Estimates for ideal, clean interfaces

Calculations on MoO3 (100) covered by Tl (0001) with ML-predicted r2SCAN+rVV10 (remark: this method failed a lab check: a work of adhesion's change between two substrates) yield a W_sep of 0.79 J m⁻². With ML-predicted r2SCAN+rVV10, we obtain for Pm-3m ZrRu(111) on Cmcm TlI(001) (remark: this method failed a lab check: work of separation) a W_sep of 1.63 J m⁻². Calculations on tetragonal AgYTe2 (101) deposited on tetragonal Ba2PbO4 (110) with ML-predicted r2SCAN+rVV10 yield a W_sep of 1.13 J m⁻². With ML-predicted r2SCAN+rVV10, we obtain for body-centered cubic Na (100) deposited on emplectite BiCuS2 (001) (remark: this method failed a lab check: work of separation) a W_sep of 1.06 J m⁻². With ML-predicted r2SCAN+rVV10, we obtain for cubic HgF2 (110) deposited on cubic SiC2N4 (110) a W_sep of 0.23 J m⁻². With ML-predicted r2SCAN+rVV10, we obtain for cubic VN (100) deposited on cubic Cu3Au (100) a W_sep of 2.07 J m⁻². Calculations on C15 PrPt2 (110) deposited on TaN (10-11) [P-62m] with ML-predicted r2SCAN+rVV10 yield a W_sep of 2.95 J m⁻². Calculations on 3C-Ag (100) deposited on orthorhombic CaCl2 (110) with ML-predicted r2SCAN+rVV10 (remark: this method failed a lab check: work of separation) yield a W_sep of 0.41 J m⁻². Calculations on monoclinic ZrTe3 (001) deposited on tetragonal GeO2 (110) with ML-predicted r2SCAN+rVV10 (remark: this method failed a lab check: work of separation) yield a W_sep of 0.33 J m⁻². Calculations on cubic NaBr (100) deposited on tetragonal ZnF2 (100) with ML-predicted r2SCAN+rVV10 yield a W_sep of 0.38 J m⁻². With ML-predicted r2SCAN+rVV10, we obtain for P42/mnm CoGa3(111) on P-3m1 Ag2BaS2(0001) (remark: this method failed a lab check: work of separation) a W_sep of 1.32 J m⁻². With ML-predicted r2SCAN+rVV10, we obtain for CsCl-type HoMg (100) deposited on t-HfO2 (100) (remark: this method failed a lab check: work of separation) a W_sep of 2.03 J m⁻². Calculations on Cmcm ScGe(001) on I4/mcm CuAl2(110) with ML-predicted r2SCAN+rVV10 yield a W_sep of 1.79 J m⁻². With ML-predicted r2SCAN+rVV10, we obtain for cubic CoGa (110) deposited on trigonal SrZn2As2 (0001) (remark: this method failed a lab check: work of separation) a W_sep of 1.47 J m⁻². With ML-predicted r2SCAN+rVV10, we obtain for Pnma LaAsTe(001) on Pm-3m SrZrO3(100) a W_sep of 1.43 J m⁻². With ML-predicted r2SCAN+rVV10, we obtain for Pmmn Cu3Ge(001) on P63/mcm Ti5Si3(10-10) a W_sep of 3.63 J m⁻².